# Machine-learning estimates for real and hypothetical materials

ML-r2SCAN meta-GGA predicts that RhBO3 [R-3c] has an ionic dielectric constant ε_ion of 1.97.

ML-r2SCAN meta-GGA predicts that Cs2Lu2MoW3O16 [P21/c] has an ionic dielectric constant ε_ion of 7.3.

ML-r²SCAN+U and HSE06 gives Ti16O31 [Pmn21] an ionic dielectric constant ε_ion of 50.

ML-r2SCAN meta-GGA gives Ra4Bi2O [I4mm] an ionic dielectric constant ε_ion of 14.9.

ML-r²SCAN and r²SCAN+rVV10 gives InGaSeS [Cmce] an ionic dielectric constant ε_ion of 4.39.

ML-r²SCAN+U+rVV10 and HSE06 predicts that Rb2MnBr6 [Fm-3m] has an ionic dielectric constant ε_ion of 2.98.

ML-r2SCAN meta-GGA gives Ag2AlBS4 [I-4] an ionic dielectric constant ε_ion of 2.35.

ML-r²SCAN and r²SCAN+rVV10 predicts that In9Sb3As2Se9O5 [P31m] has an ionic dielectric constant ε_ion of 7.7.

ML-r²SCAN+U and HSE06 predicts that Co3Fe4(PO4)6 [P-1] has an ionic dielectric constant ε_ion of 6.3.

ML-r²SCAN and HSE06 gives AgFeSe2 [R3m] an ionic dielectric constant ε_ion of 7.7.

ML-r2SCAN meta-GGA predicts that BaIn2As2 [R-3m] has an ionic dielectric constant ε_ion of 6.4.

ML-r2SCAN meta-GGA predicts that HfZrO4 [I41/a] has an ionic dielectric constant ε_ion of 57.

ML-r2SCAN meta-GGA predicts that NdPO4 [C2/c] has an ionic dielectric constant ε_ion of 7.4.

ML-r²SCAN and r²SCAN+rVV10 gives BaInYTe4 [P4/nbm] an ionic dielectric constant ε_ion of 6.1.

ML-r²SCAN+rVV10 and HSE06 gives CaFe2O4-type BaGd2O4 an ionic dielectric constant ε_ion of 16.1.

ML-r²SCAN+rVV10 and HSE06 predicts that TlF4 [Imma] has an ionic dielectric constant ε_ion of 5.6.